Approximate values from a learned model for real and hypothetical materials.

AgAlTe2O8 in Cmmm by ML-r2SCAN → interband ε2 (5 eV) 1.85
Zr₂Zn₃GeGa₂ in P3m1, #156 by ML-r2SCAN → interband ε2 (5 eV) 12.1
Ir₄ZnNa₃ in R-3m, #166 by ML-r2SCAN → interband ε2 (5 eV) 4.93
AlZrNb₂Ge₂ in I4mm, #107 by ML-r2SCAN → interband ε2 (5 eV) 12.0
KSrNi2 in Amm2 by ML-r2SCAN → interband ε2 (5 eV) 2.12
Sc₄Mg₁₂As in Im-3m, #229 by ML-r2SCAN → interband ε2 (5 eV) 4.42
Ca₃AsZn₂ in P4/mmm, #123 by ML-r2SCAN → interband ε2 (5 eV) 5.16
Ca₂PtAl₄Sn₂ in I4/mmm, #139 by ML-r2SCAN → interband ε2 (5 eV) 7.43
Ca₂Ir₃GaAl₄ in P-4m2, #115 by ML-r2SCAN → interband ε2 (5 eV) 5.26
Ca₃YGa₂₄Ir₄ in Cmcm, #63 by ML-r2SCAN → interband ε2 (5 eV) 8.22
Sc2InAl in I4/mmm by ML-r2SCAN → interband ε2 (5 eV) 10.2
Ni3PtGe2 in Pmc21 by ML-r2SCAN → interband ε2 (5 eV) 9.8
LaPd3Au2 in P6/mmm by ML-r2SCAN → interband ε2 (5 eV) 5.80
LaCu in Cmcm, #63 by ML-r2SCAN → interband ε2 (5 eV) 5.38
Hf₂AlV in P2₁/m, #11 by ML-r2SCAN → interband ε2 (5 eV) 8.8
ordered ZrGa₄As₀.₅P₀.₅Rh₂ in P4/mmm, #123 by ML-r2SCAN → interband ε2 (5 eV) 10.4
Sr2Ni3Sn in Pmc21 by ML-r2SCAN → interband ε2 (5 eV) 4.55
LaFe2In2B in P4/mmm by ML-r2SCAN → interband ε2 (5 eV) 9.1
Ca₃Cu₂Mg₇ in R-3m, #166 by ML-r2SCAN → interband ε2 (5 eV) 2.60
Mg14Ti5GaCo7Sn23 in P63/mmc by ML-r2SCAN → interband ε2 (5 eV) 7.81
Fe₃Te₂S in Immm, #71 by ML-r²SCAN+rVV10 → interband ε2 (5 eV) 6.29
Cs2Zn3AuO12 in R-3m by ML-r2SCAN → interband ε2 (5 eV) 1.63
Y3Mg3RhCuAu in P-6 by ML-r2SCAN → interband ε2 (5 eV) 5.14
Sc₆CuAl₃ in C2/m, #12 by ML-r2SCAN → interband ε2 (5 eV) 6.98